Rough figures, taken from calculations and perturbed at random

Task: estimate the approximate HSE06 hybrid DFT result for N on O's site next to Ti on Mg's site in MgO (Fm-3m).
Answer: trap level E_t − E_v (-/0) 5.89 eV

Task: estimate the approximate HSE06 hybrid DFT result for Ca on Hf's site next to Sc on Hf's site in monoclinic HfO2 (P21/c) (remark: the host may rearrange around Ca_Hf–Sc_Hf(0); the host may rearrange around Ca_Hf(0)).
Answer: binding energy ((Ca(Hf)–Sc(Hf))^{×} formed from Ca(Hf)^{×} + Sc(Hf)^{×}, energy cost of separating the pair) 0.94 eV